MnRu3Zn4 (I4/mmm, no. 139) was studied in ML-r²SCAN, where its E_f equals -0.08 eV/atom.
Within ML-r2SCAN+rVV10 with HSE06 band edges, ZrOS(110)/Si(110) is found to have a ΔE_v (ZrOS relative to Si) of -2.22 eV.
Mn2Sc3O8 (Pm) (at 300 K) was studied in ML-r2SCAN+U, where its lattice thermal conductivity κ_l in the absence of isotopic disorder equals 5.9 W m⁻¹ K⁻¹.
Within ML-r²SCAN, a neutral Ir monovacancy in PdIr9In2 (P4/mmm, no. 123) (in the iridium-rich limit) is found to have a formation energy of 0.52 eV.
Within ML-r²SCAN, Y2InNbO7 (Imma, no. 74) is found to have a high-frequency dielectric constant ε_∞ of 4.59.
ScZr2C2 (Immm, no. 71) was studied in ML-r²SCAN (remark: without LO-TO splitting), where its maximum zone-center phonon frequency (no LO-TO splitting) equals 555 cm-1.
LiVO2 (P21/c, no. 14) was studied in ML-HSE, where its estimated band-gap energy equals 2.58 eV.
Within ML-r²SCAN, Ba3C6NF2 (Pnma, no. 62) is found to have a G of 44.7 GPa.
Within ML-r2SCAN+rVV10, Mg7Cr7Ga2TeRh7S30 (C2/c, no. 15) (absolute temperature 300 K) is found to have a lattice thermal conductivity κ_l in the absence of isotopic disorder of 10.0 W m⁻¹ K⁻¹.
Within ML-HSE, Cu2MgGeTeS3 (P1, no. 1) is found to have an estimated band-gap energy of 1.77 eV.
amorphous Ta59Ni24Al17 oxynitride with 26% N was studied in ML-r2SCAN with HSE06's shift (remark: a learned potential made the glass; this method failed a lab check), where its estimated Tauc band gap equals 3.57 eV.
amorphous germanium-arsenic-antimony-sulfur (11 at.% Ge, 24 at.% As, 32 at.% Sb and 33 at.% S) was studied in ML-r2SCAN+rVV10 (remark: a learned potential made the glass), where its mass density ρ_m equals 4.58 g/cm³.
Ba2Mg12Ge7 (P-3, no. 147) was studied in ML-r²SCAN, where its bulk modulus K equals 50.8 GPa.
Within ML-r²SCAN, Zr12Sc2SnAs14 (100) (Cmcm, no. 63) is found to have a work function φ of 4.08 eV.
Na2AlBO4 (P21/c) was studied in ML-r²SCAN, where its estimated band-gap energy equals 4.94 eV.
CsTmCoSe3 (Cmcm, no. 63) was studied in ML-r2SCAN+rVV10 and HSE06, where its high-frequency dielectric constant ε_∞ equals 5.42.